Approximate values: calculated results with some random noise added.

The short answer is that the approximate PBE0 E_bind for V_N (q = +1) + Hᵢ (q = +1) -> (V_N–Hᵢ) (q = +2) (energy released on pairing) for a defect pair of a vacancy on the nitrogen sublattice and the hydrogen interstitial in Si₂N₂O (Cmc2₁) (remark: v_N–H_i can rearrange into a lower defect; v_N can rearrange into a lower defect) is -0.38 eV.
Approximate r²SCAN metastable double donor level (2+/1+) above E_v for C on O's site next to F on O's site in HfZrO4 (Pc, an ordered alloy): about 2.1 eV.
In approximate r²SCAN, the grain boundary segregation free energy associated with Ag in Pt at 500 K is about -0.41 eV.
The E_m in the (0 0 1) plane for carbon interstitial migration in AlLaO₃ (R-3c, rhombohedral, q=+4), according to approximate HSE06, is 2.2 eV.
Approximate r²SCAN puts the three-dimensional migration energy for Pt migration by the vacancy mechanism in Mo (Im-3m, bcc, on Mo's site, paired with a vacancy of Mo) at 1.49 eV.
